Cs2Tl8CoAl9Ge10O40 (P-4) was studied in ML-HSE06 (remark: without LO-TO splitting), where its highest zone-center phonon equals 987 cm-1.

Within ML-r2SCAN, K7GaAs2 (C2/m, monoclinic) is found to have a plasma frequency of 1.71 eV.

GeSi2O6(20-21) surface (P3_2, trigonal) was studied in ML-r2SCAN, where its ionization potential equals 7.94 eV.

Within ML-r2SCAN, Mo5Ti4 (I4/m, tetragonal) is found to have a plasma frequency of 4.11 eV.